copper selenophosphate (Pmn21, no. 31), hydrogen at an interstitial site (H_i), in the growth limit that most favours this defect
functional: ML-r2SCAN with HSE06 band edges
remark: further charges may be stable
ΔHf (EF = E_VBM + Eg/2): 1.7 eV

Th2Ge7 (R-3m), (10-14) surface
functional: ML-RPBE
RPBE-calculated hydrogen adsorption energy ΔE_H*: -0.1 eV

Ba6Nb4O18Sn (R-3m, no. 166), fluorine incorporated on the oxygen sublattice (F_O)
functional: ML-r2SCAN with HSE06 band edges
remark: further charges may be stable
(0/1+) level relative to the valence band maximum: 4.1 eV

CdGe2MgN4 (I-4, no. 82)
functional: ML-r2SCAN
r2SCAN high-frequency relative permittivity: 5.5

Hf2Ir (I4/mcm, no. 140)
functional: ML-r2SCAN
estimated electronic band gap: 0.0 eV

silver aluminate (I-42d, no. 122), (102)-oriented surface, from the bulk band edges
functional: ML-r2SCAN
VBM depth below vacuum: 6.2 eV

Ag6Se8SnW (F-43m, no. 216), (210)-oriented surface, from the bulk band edges
functional: ML-r2SCAN
VBM depth below vacuum: 5.3 eV

Hg0.375Zn0.625S0.9375Se0.0625/InAs0.6875P0.3125 on GaAs(001)
functional: ML-HSE06 + SOC
remark: this method failed a lab check
Ev(Hg0.375Zn0.625S0.9375Se0.0625) - Ev(InAs0.6875P0.3125): -1.1 eV

titanium (P63/mmc, no. 194), dilute limit of Mg doping
functional: ML-r2SCAN
solution energy referenced to the solute's elemental chemical potential: 0.6 eV

AlTa3N6 (P21/c)
functional: ML-r2SCAN
mh*: 0.9 m₀

Ba4BiTe3 (Pm-3m, no. 221)
functional: ML-r2SCAN+rVV10
estimated electronic band gap: 0.0 eV

junction between β-Al1.5In0.25Ga0.25O3 and β-Al0.25In0.25Ga1.5O3, coherently strained to (010)-oriented β-Al0.5Ga1.5O3
functional: an ML model of a dielectric-dependent hybrid + SOC
remark: this method failed a lab check
Ec(β-Al0.25In0.25Ga1.5O3) - Ec(β-Al1.5In0.25Ga0.25O3): -1.0 eV

DySb2AsSe5S (P21/m)
functional: ML-r2SCAN+rVV10
remark: without LO-TO splitting
ω_max(Γ): 315 cm-1

N7Pd2Ta5 (C2/m, no. 12)
functional: ML-r2SCAN
G: 117 GPa

interface between RuAl(110) and zinc blende-structured SiC(110)
functional: ML-r2SCAN+rVV10 with HSE06 band edges
Schottky barrier Φn: 0.7 eV

BaCuIr2 (R3m, no. 160)
functional: ML-r2SCAN
heat of formation: -0.2 eV per atom

BaLa2N2O3Si (P4/mbm, no. 127)
functional: ML-r2SCAN+rVV10
estimated electronic band gap: 2.1 eV

BaFe4O7 (Cmcm, no. 63), (110)-oriented surface
functional: ML-r2SCAN+U
VBM depth below vacuum: 5.1 eV

S5Te (P1, no. 1)
functional: ML-r2SCAN+rVV10
heat of formation: 0.1 eV per atom

a-SiO2/(V,B)Ox/a-HfO2 (V:B = 75:25 in the interlayer)
functional: ML-r2SCAN
remark: a learned potential made the glass; this method failed a lab check; the HfO2 is largely crystalline
Vth change: -0.21 V

AgBa4S3Se6Tm (P-3c1, no. 165)
functional: ML-r2SCAN
CBM effective mass: 0.5 m₀

RuO2(110) (P42/mnm)/Sr3Sn2O7(100) (Cmcm)
functional: ML-r2SCAN+rVV10
remark: this method failed a lab check
work of interfacial separation: 0.9 J/m²

O32PdSn7Sr16 (P-1, no. 2)
functional: ML-r2SCAN
remark: without LO-TO splitting
ω_max(Γ): 708 cm-1

Cr4W3 (I4/mmm, no. 139), (112)-oriented surface
functional: ML-r2SCAN
vacuum work function: 4.2 eV

PbBr2(001) (Pnma)/Cu2CdGeTe4(110) (I-42m)
functional: ML-r2SCAN+rVV10
remark: this method failed a lab check
work of interfacial separation: 0.3 J/m²

AlIrTa (P4/nmm, no. 129)
functional: ML-r2SCAN
bulk resistivity at room temperature: 23 micro-ohm cm

Na3LiZn8As14 (P1)
functional: ML-r2SCAN+rVV10
heat of formation: -0.3 eV per atom

barium stannate (R-3m, no. 166), niobium incorporated on the tin sublattice (Nb_Sn)
functional: ML-HSE06
remark: further charges may be stable
(1−/0) level relative to the valence band maximum: 3.9 eV

Sr3YSiMo2O11 (R3m)
functional: ML-r2SCAN+U and HSE06
static εr: 25

NaHoS2(10-14) (R-3m) on a Ga2O3(0001) (R-3c) substrate
functional: ML-r2SCAN+rVV10 with HSE06 band edges
remark: 4f levels left out
Ev(NaHoS2) - Ev(Ga2O3): 1.9 eV

technetium (P63/mmc, no. 194), dilute limit of Ru doping
functional: ML-r2SCAN
solution energy referenced to the solute's elemental chemical potential: -0.4 eV

glassy silicon potassium lanthanum oxide (Si0.74K0.19La0.07O1.68)
functional: ML-r2SCAN+rVV10
remark: a learned potential made the glass
ρ: 2.6 g cm⁻³